ML-r²SCAN+rVV10 gives RbSnICl2 [P21/m] an average electron effective mass of 0.62 m_e.
ML-r²SCAN+rVV10 with HSE06 band edges predicts that ZrS3 monolayer in contact with TaS2 (remark: this method failed a lab check) has an n-type Schottky barrier of 1.38 eV.
ML-hybrid DFT (HSE06) predicts that melt-quenched amorphous Si0.54Y0.33Ti0.13O1.6N0.16 (remark: a learned potential made the glass) has an estimated band gap E_g including band-tail states of 3.99 eV.
ML-r²SCAN+rVV10 gives ZrS3 monolayer in contact with Zn (0001) a rigid work of separation of 0.42 J/m^2.
ML-DFT (r2SCAN) gives MnNiZn6 [P4/mmm] an estimated band-gap energy of 0.00 eV.
ML-r²SCAN+rVV10 with HSE06 band edges predicts that C2/c Ta2O5(100) on Cmc21 K2Se3(110) has a valence band offset ΔE_v (positive if lower in K2Se3) of -3.10 eV.
ML-r²SCAN+rVV10 predicts that the (101) BaSrMnSe3 surface [Pnma] has a surface energy γ of 0.67 J/m^2.
ML-r²SCAN+rVV10 with HSE06 band edges predicts that TiS3 monolayer in contact with TaC (100) (remark: this method failed a lab check) has an n-type Schottky barrier of 0.10 eV.
ML-DFT (r2SCAN) gives Ba2Cr3SbSe8 [R-3m] (remark: without LO-TO splitting) a maximum zone-center phonon frequency (no LO-TO splitting) of 258 cm^-1.
ML-DFT (r2SCAN) predicts that CsRbO2 [P-62m] has an estimated band-gap energy of 2.17 eV.
ML-r²SCAN+rVV10 predicts that W (110) (Im-3m) covered by hexagonal Cd (0001) (remark: this method failed a lab check) has a W_sep of 2.58 J/m^2.
ML-DFT (r2SCAN) gives Ag2MgSnS4 [I-4] an estimated band-gap energy of 1.26 eV.